Rough figures, taken from calculations and perturbed at random

beta-Si3N4, Ti substituting for Si next to Mg occupying one Si site / approximate HSE06 (remark: the host may rearrange around Mg_Si–Ti_Si(+1)) / complex binding energy with E_F at the valence band's top 0.98 eV
monoclinic HfO2 [P21/c], W-on-Hf substitution directly beside Ca substituting for Hf / approximate HSE06 / 0/-1 level relative to the VBM 3.25 eV
hafnon, HfSiO4, complex of N at an O site and P in place of one Si atom / approximate HSE06 / transition level above valence band (+2/+1) 0.67 eV
quartz-type GeO2, interstitial Zn atom carrying total charge +2 / approximate r2SCAN / migration barrier (along [0 0 1]) 0.1 eV
La2O3 [P-3m1], 0 state of Pt atom at an interstitial site, hexagonal / approximate r2SCAN / activation energy for migration (within the (0 0 1) plane) 1.27 eV
baddeleyite (ZrO2), complex of an Al atom occupying a Zr site and a V_O vacancy / approximate HSE06 / energy released by the reaction Al_Zr(-1) + v_O(0) → Al_Zr–v_O(-1) 0.09 eV
cubic Sc2O3 [Ia-3], nearest-neighbor pair of a missing O atom and Zr on the Sc site / approximate HSE06 / binding energy (positive if they attract) (Zr_Sc(-1) + v_O(0) → Zr_Sc–v_O(-1)) 0.23 eV
GaN [P63mc], F migration by the interstitial mechanism, wurtzite, charge -1 / approximate HSE06 / rate-limiting migration barrier (along [0 0 1]) 1.91 eV